Surrogate-model predictions

Compound	System	Method	Rate-limiting migration barrier [eV]
HfO2	Br_i with charge +3, monoclinic	ML-r2SCAN	2.43